Predictions of a model fitted to DFT (not first-principles results).

Calculations on an Ag$_2$BaGeS$_4$(001)/SnO$_2$(100) stack, coincidence cell 3 with ML-r²SCAN+rVV10 with HSE06 band edges yield a CBO (Ag$_2$BaGeS$_4$ − SnO$_2$) of 1.8 eV.

With ML-r²SCAN+rVV10 with HSE06 band edges, we obtain for a Mg$_2$GeO$_4$(110)/Sr$_2$B$_2$O$_5$(001) stack a CBO (Mg$_2$GeO$_4$ − Sr$_2$B$_2$O$_5$) of -1.4 eV.

Calculations on a SrGeO$_3$(100)/HgTe$_2$(101) [I4/mcm] stack, coincidence cell 2 with ML-r²SCAN+rVV10 with HSE06 band edges yield a CBO (SrGeO$_3$ − HgTe$_2$) of 1.7 eV.

Calculations on P42/m La2Pd2O5(110) on P-43m Cu3TaS4(110) with ML-r²SCAN+rVV10 with HSE06 band edges yield a CBO (La$_2$Pd$_2$O$_5$ − Cu$_3$TaS$_4$) of -0.3 eV.

With ML-r²SCAN+rVV10 with HSE06 band edges, we obtain for a RbN$_3$(112)/MnO$_2$(110) stack a CBO (RbN$_3$ − MnO$_2$) of 3.9 eV.

Calculations on R-3m TlSbTe2(01-12) on Fm-3m NaI(100) with ML-r²SCAN+rVV10 with HSE06 band edges yield a CBO (TlSbTe$_2$ − NaI) of -2.6 eV.

With ML-r²SCAN+rVV10 with HSE06 band edges, we obtain for a KNdS$_2$(0001)/Si(111) stack, coincidence cell 2 (remark: 4f levels left out) a CBO (KNdS$_2$ − Si) of 2.1 eV.

Calculations on a ZnSnO$_3$(11$\bar{2}$0)/LiNbO$_3$(11$\bar{2}$0) stack with ML-r²SCAN+rVV10 with HSE06 band edges yield a CBO (ZnSnO$_3$ − LiNbO$_3$) of -1.3 eV.

With ML-r²SCAN+rVV10 with HSE06 band edges, we obtain for P63/mmc AgCoO2(10-12) on I-42d CuGaSe2(110) a CBO (AgCoO$_2$ − CuGaSe$_2$) of 0.4 eV.

With ML-r²SCAN+rVV10 with HSE06 band edges, we obtain for a Cs$_2$S(100)/ZnSe(110) stack a CBO (Cs$_2$S − ZnSe) of 2.8 eV.

With ML-r²SCAN+rVV10 with HSE06 band edges, we obtain for a HgF$_2$(110)/GeAsSe(001) stack a CBO (HgF$_2$ − GeAsSe) of -1.2 eV.

Calculations on a B$_4$C(010)/BP(110) stack with ML-r²SCAN+rVV10 with HSE06 band edges yield a CBO (B$_4$C − BP) of 0.8 eV.

Calculations on an YVO$_4$(100)/GaP(110) stack with ML-r²SCAN+rVV10 with HSE06 band edges yield a CBO (YVO$_4$ − GaP) of -1.3 eV.

With ML-r²SCAN+rVV10 with HSE06 band edges, we obtain for a BaSe(100)/BeTe(100) stack a CBO (BaSe − BeTe) of -1.2 eV.

With ML-r²SCAN+rVV10 with HSE06 band edges, we obtain for a Ca$_3$PN(110)/PbSe(110) stack a CBO (Ca$_3$PN − PbSe) of 1.9 eV.

With ML-r²SCAN+rVV10 with HSE06 band edges, we obtain for a TmNiSb(110)/Si(111) stack, coincidence cell 4 (remark: 4f levels left out) a CBO (TmNiSb − Si) of -0.4 eV.